ML estimates

crystal & symmetry & case & functional & remark & result \\
\hline
interface of Ba$_{0.5}$Pb$_{0.5}$Hf$_{0.75}$Ti$_{0.25}$O$_{3}$ with K$_{0.5}$Na$_{0.5}$Ta$_{0.25}$Nb$_{0.75}$O$_{3}$ on SrTiO$_{3}$(001) & - & - & an ML model of a dielectric-dependent hybrid with spin–orbit coupling & this method failed a lab check & VBM of the first layer relative to the second layer 0.9 eV \\
GaNdO$_{3}$ & #197 & - & ML-r²SCAN+rVV10 & - & average electron effective mass 0.4 m₀ \\
P-3m1 Er2O2Se(0001) on F-43m InP(110) & - & - & ML-r²SCAN+rVV10 with HSE06 band edges & 4f levels left out & VBM of the film relative to the substrate 0.0 eV \\
Ag(111) on top of SrVO$_{3}$(110) & - & - & ML-r²SCAN+rVV10 & this method failed a lab check & interfacial work of separation 0.7 J m-2 \\
Bi$_{3}$LaS$_{6}$ & #160 & - & ML-DFT (r2SCAN) & - & G-modulus 15 GPa \\
Hf5Nb3Si12W4 & P21/c & - & ML-DFT (r2SCAN) & - & ΔE$_{f}$ -0.6 eV per atom \\
Al0.125Ga0.875As0.5Sb0.5/In0.1875Al0.8125As on In0.375Ga0.625As(001) & - & - & ML-HSE06 with spin–orbit coupling & this method failed a lab check & VBM of the first layer relative to the second layer 0.8 eV \\
amorphous silicon lanthanum oxynitride (La/(Si+La) = 0.23, N/(N+O) = 0.65) & - & - & ML-r²SCAN with HSE06's shift & a learned potential made the glass; this method failed a lab check & estimated Tauc-plot optical bandgap 4.4 eV \\
crystalline HfCoN2 on amorphous Al2O3 & - & - & ML-DFT (r2SCAN) & a learned potential made the glass; this method failed a lab check & effective work function 3.7 eV \\
UGd$_{2}$S$_{5}$ & #164 & - & ML-r²SCAN+rVV10 & - & κ$_{L}$ (avg., isotopically pure, 300 K, r2SCAN-BTE) 3.1 W m-1 K-1 \\
a-Sc$_{0.77}$Bi$_{0.23}$O$_{1.5}$ & - & - & ML-DFT (r2SCAN) & a learned potential made the glass & static k value 23 \\
amorphous Si81Hf10In9 oxide & - & - & ML-DFT (r2SCAN) & a learned potential made the glass & static k value 5.3 \\
ScRh$_{3}$ on a GaN(10$\bar{1}$0) substrate & - & - & ML-DFT (r2SCAN) & - & energy per unit interface area 0.8 J m-2 \\
interface of Al$_{0.25}$In$_{0.75}$As with Al$_{0.3125}$In$_{0.6875}$As on In$_{0.625}$Al$_{0.375}$As(001) & - & - & ML-HSE06 with spin–orbit coupling & this method failed a lab check & CBM of the second layer relative to the first layer 0.1 eV \\
CaAl2S4 & Cccm & (011) surface & ML-r²SCAN+rVV10 & - & ionisation energy 7.0 eV \\
P6/mmm YSi$_{2}$(10$\bar{1}$1) grown on Pm$\bar{3}$m LaAlO$_{3}$(110) & - & - & ML-r²SCAN+rVV10 & this method failed a lab check & interfacial work of separation 1.2 J m-2 \\
GeSeO & #14 & neutral missing Se atom, μ_Se at the Se-rich limit & ML-r²SCAN+rVV10 & - & formation energy 1.7 eV \\
Gd3NiAlS7 & P63 & - & ML-DFT (r2SCAN) & - & hole effective mass 2.5 m₀ \\
a-As$_{0.15}$Te$_{0.28}$Se$_{0.44}$S$_{0.13}$ & - & - & an ML model of a learned potential & - & mass density 4.5 g/cm^3 \\
Ni$_{9}$Ti$_{2}$Si & #166 & - & ML-DFT (r2SCAN) & - & B$_{0}$ 219 GPa \\
Pm$\bar{3}$m ZrRh$_{3}$(110) deposited on I4/mmm SnF$_{4}$(001) & - & - & ML-r²SCAN+rVV10 with HSE06 band edges & this method failed a lab check & E$_{c}$ − E$_{F}$ at the interface 0.0 eV \\
TiCa$_{8}$Ge$_{7}$P$_{2}$N$_{14}$ & #4 & - & ML-DFT (r2SCAN) & - & direction-averaged coefficient of linear thermal expansion (CLTE) at 300 K 8 10⁻⁶/K \\
GdRb$_{3}$Si$_{2}$O$_{7}$ & #194 & - & ML-DFT (r2SCAN) & - & estimated band gap 4.1 eV \\
CrIn15Sb12As4 & R3m & - & ML-r²SCAN+rVV10 & - & estimated band gap 0.0 eV \\